Estimated by a model fitted to DFT

cubic diamond (carbon), complex of a vanadium interstitial defect and Sn on a lattice site by ML-predicted DFT-HSE06 (remark: shallow levels aren't counted) => (0/-1) CTL above the VBM 4.37 eV
2H-aluminium nitride, complex of a Zn dopant on an Al site and a Ba dopant on an Al site by ML-DFT-HSE06 (remark: shallow levels aren't counted) => (+1/0) CTL above the VBM 0.71 eV
beta-trisilicon tetranitride, complex of a Be interstitial defect and an Ag dopant on a Si site by ML-estimated DFT-HSE06 (remark: shallow levels aren't counted) => (+1/0) CTL above the VBM 0.87 eV
baddeleyite (zirconium oxide), complex of a Sr dopant on a Zr site and a Ba dopant on a Zr site by ML-predicted DFT-HSE06 (remark: shallow levels aren't counted) => (-2/-4) CTL above the VBM 2.21 eV
monoclinic hafnium dioxide, complex of a B dopant on a Hf site and an Al dopant on a Hf site by ML-predicted DFT-HSE06 (remark: shallow levels aren't counted) => (0/-2) CTL above the VBM 1.51 eV
cubic yttrium(III) oxide, complex of a N dopant on an O site and a Cu dopant on an Y site by surrogate DFT-HSE06 (remark: shallow levels aren't counted) => (+3/+2) CTL above the VBM 1.31 eV
4H-SiC [P63mc], S on C's site next to interstitial Co by surrogate DFT-HSE06 (remark: shallow levels aren't counted) => (+2/+1) CTL above the VBM 1.55 eV
corundum (aluminium oxide), complex of a Te dopant on an O site and a N dopant on an O site by ML-DFT-HSE06 (remark: shallow levels aren't counted) => (+5/+4) CTL above the VBM 0.27 eV
hexagonal gallium mononitride, complex of a Li interstitial defect and a Ta dopant on a Ga site by ML-predicted DFT-HSE06 (remark: shallow levels aren't counted) => (+3/+2) CTL above the VBM 2.01 eV
monoclinic ordered Hf0.5Zr0.5O2 [Pc], complex of a Sb dopant on a Hf site and a Ga dopant on a Hf site, ordered alloy phase by ML-DFT-HSE06 (remark: shallow levels aren't counted) => (0/-2) CTL above the VBM 4.05 eV
ceria (CeO2) [Fm-3m], Mg on Ce's site next to N on O's site by ML-predicted DFT-HSE06 (remark: shallow levels aren't counted) => (+5/+3) CTL above the VBM 0.91 eV
A-lanthanum(III) oxide, complex of a vanadium interstitial defect and a C dopant on an O site by ML-estimated DFT-HSE06 (remark: shallow levels aren't counted) => (+2/+1) CTL above the VBM 2.8 eV